Calculated results with some random noise added

Al2O3 in C2/m, diffusing Hf interstitials, q = +2, θ-phase
functional: approximate r2SCAN
remark: r2SCAN's barrier changed by +0.30 eV from the smaller supercell to the larger, so it may not be converged in the cell's size
hopping barrier for long-range diffusion (along [0 1 0]): 2.74 eV

GeO2 in P3121, interstitial Ru diffusion, α-quartz, charge +1, unpaired electrons: 3
functional: approximate r2SCAN
migration enthalpy (along [0 0 1]): 0.71 eV

Sc2O3 in Ia-3, +5 state of P_int, bixbyite
functional: approximate HSE06
remark: r2SCAN's barrier changed by -0.66 eV from the smaller supercell to the larger, so it may not be converged in the cell's size
long-range migration barrier (in all three dimensions): 2.34 eV

orthorhombic Si2N2O, interstitial Sb atoms with charge -1
functional: approximate r2SCAN
migration barrier (along [0 0 1]): 0.63 eV

zinc-blende BAs, Zn on interstitial sites, q = +2
functional: approximate r2SCAN
migration barrier (in all three dimensions): 1.57 eV

polar orthorhombic HfO2, Hf-site Ti with an adjacent Hf vacancy [-4]
functional: approximate r2SCAN
migration enthalpy (along [0 0 1]): 2.18 eV

HfZrO4 in Pc, interstitial platinum diffusion, ordered ferroelectric, charge +2
functional: approximate r2SCAN
migration barrier (along [1 0 0]): 2.82 eV

MgO in Fm-3m, interstitial Zr in the +4 charge state, rock-salt
functional: approximate r2SCAN
remark: 1 of the search's elastic bands or relaxations gave no result, which could hide a lower path; r2SCAN's barrier changed by -0.43 eV from the smaller supercell to the larger, so it may not be converged in the cell's size
migration barrier (in all three dimensions): 4.31 eV

ZnTe, interstitial Sb atoms, q = +1, zinc-blende
functional: approximate r2SCAN
migration energy (in all three dimensions): 0.38 eV

β-Ga2O3, +2 state of Ni interstitial, unpaired electrons: 2
functional: approximate r2SCAN
kinetic barrier to long-range diffusion (along [0 1 0]): 0.48 eV